Machine-learning estimates, not calculations

| Formula | Theory | Work of separation [J/m^2] |
|---|---|---|
| C2/m barium bismuthate (001) covered by Immm Na2PtO2(011) | ML-r2SCAN+rVV10 | 1.1 |
| P63/mmc Be(10-11) on P6/mmm ThNi2(10-11) | ML-r2SCAN+rVV10 | 3.2 |
| Fm-3m Ag(110) on I4/mmm TiH2(101) | ML-r2SCAN+rVV10 | 1.59 |
| P63/mmc Ti2GaC(0001) covered by P63/mcm Hf5Ge3(0001) | ML-r2SCAN+rVV10 | 3.96 |